Values estimated by a neural network (not simulated directly).

the interface of InxGa1−xAs (x = 0.75) with Al0.4375Ga0.5625As0.9375Sb0.0625, coherently strained to (110)-oriented In0.75Ga0.25As was studied in ML-HSE06 + spin-orbit coupling (remark: this method failed a lab check), where its valence band offset ΔE_v (positive if lower in the second layer) equals -0.02 eV. The (212) surface of ZrAgZnSn (Pmmm) was studied in ML-DFT (r2SCAN), where its E_vac − E_F equals 4.06 eV. Within ML-r²SCAN with HSE06 band edges, a Sb-on-Al antisite defect (Sb_{Al}) in monoclinic Al2Ca4Sb2Se3 (C2/m) (Δμ at the growth limit of lowest defect ΔH_f) (remark: further charges may be stable) is found to have a formation energy with the Fermi level at midgap of 1.64 eV. Within ML-r²SCAN with HSE06's shift, amorphous 72.2SiO2-11.1Al2O3-16.7CaO (mol%) (remark: a learned potential made the glass; this method failed a lab check) is found to have an estimated Tauc gap of 6.83 eV. orthorhombic Pd3S(001)/orthorhombic Si2N2O(100) was studied in ML-r²SCAN+rVV10 (remark: this method failed a lab check), where its interfacial work of separation equals 2.05 J m⁻². Within ML-DFT (r2SCAN), a neutral In vacancy (V_{In}) in trigonal In4Mg (P-3m1) (In-rich) is found to have a defect formation enthalpy ΔH_f of 0.19 eV. Within ML-hybrid DFT (HSE06), a Ge vacancy (V_{Ge}) in triclinic CaGeO3 (calcium metagermanate) (P-1) (remark: further charges may be stable) is found to have a transition level ε(0/+) measured from the VBM of 1.73 eV. cubic As (arsenic) (Fd-3m) was studied in ML-HSE06 with spin-orbit coupling where it matters, where its electron band mass equals 0.193 m_0. bilayer VS was studied in ML-r²SCAN+rVV10 (remark: this method failed a lab check), where its work of adhesion equals 0.403 J m⁻². Within ML-DFT (r2SCAN), amorphous Mg65Si23Ta12 oxide (remark: a learned potential made the glass) is found to have a low-frequency dielectric constant of 10.1. tetragonal Ag2GaLa4Pd2Si2 (P4/mmm) was studied in ML-DFT (r2SCAN), where its estimated energy gap equals 0.00 eV. Within ML-DFT (r2SCAN), tetragonal Au2Mg3Rh (P4/mmm) is found to have a shear modulus of 42.4 GPa.